Estimates for ideal, clean interfaces

surrogate r2SCAN+rVV10 predicts that P-3m1 Ta2C(0001) on Pm-3n W(100) has an interfacial work of separation of 5.86 J m-2. surrogate r2SCAN+rVV10 predicts that Mo₂GaC(0001) (P6₃/mmc) grown on germanium telluride (111) (Fm3̄m) (remark: this method failed a lab check: work of separation) has an interfacial work of separation of 2.65 J m-2. surrogate r2SCAN+rVV10 predicts that P-3m1 CaMg2Bi2(0001) on F-43m AlAs(111)A has an interfacial work of separation of 1.05 J m-2. surrogate r2SCAN+rVV10 gives Pbcn Rh2S3(100) on C2/m Ga2O3(100) an interfacial work of separation of 0.53 J m-2. surrogate r2SCAN+rVV10 predicts that chromium monoboride (010) (Cmcm) grown on NbIr(100) (P4/mmm) has an interfacial work of separation of 5.56 J m-2. surrogate r2SCAN+rVV10 predicts that TaIr₃(100) (Pm3̄m) grown on magnesium telluride (112̄0) (P6₃mc) (remark: this method failed a lab check: work of separation) has an interfacial work of separation of 2.43 J m-2. surrogate r2SCAN+rVV10 predicts that Pm-3m CuAu3(110) on Cmmm Ta5B6(010) has an interfacial work of separation of 3.42 J m-2. surrogate r2SCAN+rVV10 gives boron nitride (0001) (P6₃/mmc) grown on sodium phosphide (101̄0) (P6₃/mmc) an interfacial work of separation of 0.22 J m-2. surrogate r2SCAN+rVV10 gives F-43m NiMnSb(110) on Ama2 Sr2SnS4(100) (remark: this method failed a lab check: work of separation) an interfacial work of separation of 0.98 J m-2. surrogate r2SCAN+rVV10 gives Pm-3m NbRh3(100) on Pnma IrGe(001) an interfacial work of separation of 4.01 J m-2. surrogate r2SCAN+rVV10 predicts that PaAs(100) (Fm3̄m) grown on lanthanum oxide (0001) (P3̄m1) (remark: this method failed a lab check: work of separation) has an interfacial work of separation of 1.58 J m-2. surrogate r2SCAN+rVV10 gives Pnma LaYO3(001) on P-4m2 AlInAs2(100) [zincblende (110)] an interfacial work of separation of 1.85 J m-2. surrogate r2SCAN+rVV10 predicts that Pnnm FeP2(001) on I-42m Zr3GeO8(101) has an interfacial work of separation of 1.89 J m-2. surrogate r2SCAN+rVV10 gives iridium(111) (Fm3̄m) grown on Zr₃O(101̄1) (R3̄c) an interfacial work of separation of 4.78 J m-2. surrogate r2SCAN+rVV10 gives silver sulfate (011) (Fddd) grown on NdRhO₃(001) (Pnma) an interfacial work of separation of 1.33 J m-2. surrogate r2SCAN+rVV10 predicts that cobalt aluminide (100) (Pm3̄m) grown on BeO₂H₂(001) (P2₁2₁2₁) (remark: this method failed a lab check: work of separation) has an interfacial work of separation of 1.12 J m-2. surrogate r2SCAN+rVV10 predicts that PtSn(101̄1) (P6₃/mmc) grown on indium(101) (I4/mmm) has an interfacial work of separation of 2.35 J m-2. surrogate r2SCAN+rVV10 gives a film of nickel(111) on rhombohedral trifluoride-type aluminum fluoride (011̄2) (remark: this method failed a lab check: a work of adhesion's change between two substrates) an interfacial work of separation of 0.43 J m-2. surrogate r2SCAN+rVV10 gives Sr₂Ru₃O₁₀(101̄) (C2/m) grown on germanium(100) (Fd3̄m) (remark: this method failed a lab check: work of separation) an interfacial work of separation of 2.32 J m-2. surrogate r2SCAN+rVV10 predicts that P21/m Ir4Si5(001) on Pnnm InS(101) (remark: this method failed a lab check: work of separation) has an interfacial work of separation of 1.77 J m-2. surrogate r2SCAN+rVV10 gives tungsten(100) (Pm3̄n) grown on zirconium(101̄0) (P6₃/mmc) an interfacial work of separation of 5.22 J m-2. surrogate r2SCAN+rVV10 predicts that a film of CuPd(110) on germanium dioxide (0001) (quartz type) (remark: this method failed a lab check: a work of adhesion's change between two substrates) has an interfacial work of separation of 0.56 J m-2. surrogate r2SCAN+rVV10 gives Pm-3m ScPt(110) on Fm-3m K2PdCl6(111) (remark: this method failed a lab check: work of separation) an interfacial work of separation of 1.82 J m-2. surrogate r2SCAN+rVV10 gives P42/ncm AuBr(001) on P-3m1 CaMg2Sb2(0001) an interfacial work of separation of 0.37 J m-2. surrogate r2SCAN+rVV10 predicts that Ba₃P₄(010) (Fdd2) grown on platinum(II) sulfide (110) (P4₂/mmc) has an interfacial work of separation of 1.64 J m-2. surrogate r2SCAN+rVV10 gives Fm-3m VH2(111) on P6/mmm YSi2(11-20) an interfacial work of separation of 1.6 J m-2. surrogate r2SCAN+rVV10 gives P-3m1 TiTe2(0001) on F-43m GaP(111)A (remark: this method failed a lab check: work of separation) an interfacial work of separation of 0.5 J m-2. surrogate r2SCAN+rVV10 predicts that silver(111) (Fm3̄m) grown on LiPd(101̄1) (P6̄m2) has an interfacial work of separation of 2.28 J m-2. surrogate r2SCAN+rVV10 predicts that I-4 Zr3Te(100) on P4/nmm Ba2OTe(001) (remark: this method failed a lab check: work of separation) has an interfacial work of separation of 0.88 J m-2. surrogate r2SCAN+rVV10 gives TiRu(110) (Pm3̄m) grown on germanium selenide (001) (Pnma) (remark: this method failed a lab check: work of separation) an interfacial work of separation of 2.52 J m-2. surrogate r2SCAN+rVV10 gives I4/mmm TiAl3(001) on P6/mmm NbAu2(10-10) an interfacial work of separation of 4.29 J m-2. surrogate r2SCAN+rVV10 gives PrMg(100) (Pm3̄m) grown on LaMg(100) (Pm3̄m) an interfacial work of separation of 1.83 J m-2.